| formula | symmetry | case | method | remark | ionization energy [eV] |
|---|---|---|---|---|---|
| AgInO$_{2}$ | P6$_{3}$/mmc, No. 194 | (10-11) surface, from the bulk band edges | ML-r²SCAN | - | 5.04 |
| Sc2(SO4)3 | C2/c | (10-1) surface, from the bulk band edges | ML-r²SCAN | - | 8.30 |
| K$_{2}$CAsPO$_{7}$ | P2$_{1}$/m, No. 11 | (10-2) surface, from the bulk band edges | ML-r²SCAN | - | 6.09 |
| Sr$_{3}$ZnNb$_{2}$O$_{9}$ | P-3m1, No. 164 | (10-11) surface, from the bulk band edges | ML-HSE06 | - | 6.53 |
| In$_{4}$S$_{3}$ | Pnnm, No. 58 | (100) surface, from the bulk band edges | ML-HSE06 | - | 5.23 |
| TlInTeS | I2$_{1}$2$_{1}$2$_{1}$, No. 24 | (101) surface, from the bulk band edges | ML-r2SCAN+rVV10 | - | 5.12 |
| C9H6CoN6O2 | C2/m | (100) surface, from the bulk band edges | ML-HSE06 | - | 6.09 |
| Cr$_{3}$Mo$_{9}$S$_{28}$ | P-1, No. 2 | (01-1) surface, from the bulk band edges | ML-r2SCAN+rVV10 | - | 5.58 |
| K$_{2}$SrTa$_{6}$F$_{18}$ | R-3, No. 148 | (3-1-24) surface, from the bulk band edges | ML-HSE06 | - | 4.65 |
| Zr3N4 | Pnma | (001) surface, from the bulk band edges | ML-HSE06 | - | 5.75 |
| Gd2Ge2O7 | P-1 | (01-1) surface, from the bulk band edges | ML-r²SCAN | - | 7.28 |
| Ba$_{2}$HgThS$_{5}$ | Pmna, No. 53 | (111) surface, from the bulk band edges | ML-r2SCAN+rVV10 | - | 5.22 |
| CaSm$_{2}$O$_{4}$ | C2/m, No. 12 | (201) surface, from the bulk band edges | ML-r2SCAN+rVV10 | 4f levels left out | 5.53 |
| LuYMgSnO6 | P21 | (001) surface, from the bulk band edges | ML-r²SCAN | - | 5.94 |
| CaPbO$_{3}$ | R3c, No. 161 | (11-20) surface, from the bulk band edges | ML-r²SCAN | - | 7.21 |
| K$_{12}$Na$_{4}$Ca$_{9}$Mg$_{3}$H$_{40}$ | R3, No. 146 | (01-12) surface, from the bulk band edges | ML-HSE06 | - | 4.57 |
| HfCdB$_{2}$W$_{3}$O$_{15}$ | P-1, No. 2 | (131) surface, from the bulk band edges | ML-r2SCAN+U | - | 8.16 |
| columbite MgNb$_{2}$O$_{6}$ | - | (021) surface, from the bulk band edges | ML-HSE06 | - | 8.54 |
| K$_{2}$ZrO$_{3}$ | Cmc2$_{1}$, No. 36 | (112) surface, from the bulk band edges | ML-HSE06 | - | 4.76 |
| Ba2CuTeO6 | Fm-3m, #225 | (1 1 0) surface, from the bulk band edges | ML-r²SCAN | - | 6.01 |
| Ra$_{2}$Si$_{3}$O$_{8}$ | P2$_{1}$/c, No. 14 | (102) surface, from the bulk band edges | ML-r²SCAN | - | 5.14 |
| Cs$_{2}$PuMgSbTe$_{5}$ | I-4, No. 82 | (110) surface, from the bulk band edges | ML-r2SCAN+rVV10 | - | 3.99 |
| GeSb$_{2}$S$_{4}$ | R-3m, No. 166 | (10-110) surface, from the bulk band edges | ML-r2SCAN+rVV10 | - | 4.93 |
| Ag$_{2}$ZnF$_{6}$ | P2$_{1}$/c, No. 14 | (010) surface, from the bulk band edges | ML-r²SCAN | - | 8.17 |
| C$_{2}$H$_{10}$Sn$_{2}$Pd$_{4}$N$_{2}$O$_{12}$ | P-1, No. 2 | (-111) surface, from the bulk band edges | ML-HSE06 | - | 6.57 |
| In$_{3}$PO$_{2}$S | P1, No. 1 | (111) surface, from the bulk band edges | ML-r2SCAN+rVV10 | - | 5.74 |
| Sr(NO3)2 | Fdd2 | (010) surface, from the bulk band edges | ML-r²SCAN | - | 8.41 |
| Cu$_{3}$TeSe$_{3}$Cl | R3m, No. 160 | (0001) surface, from the bulk band edges | ML-HSE06 | - | 5.94 |
| B$_{2}$O$_{2}$(O$_{2}$) | C2/m, No. 12 | (001) surface, from the bulk band edges | ML-HSE06 | - | 9.11 |
| Sc$_{6}$UO$_{12}$ | R-3, No. 148 | (10-11) surface, from the bulk band edges | ML-HSE06 | - | 7.76 |
| monoclinic MnSO$_{3}$·3H$_{2}$O | - | (001) surface, from the bulk band edges | ML-r2SCAN+U+rVV10 | - | 5.89 |
| Al$_{2}$Po$_{2}$Se | Cc, No. 9 | (010) surface, from the bulk band edges | ML-HSE06 | - | 5.61 |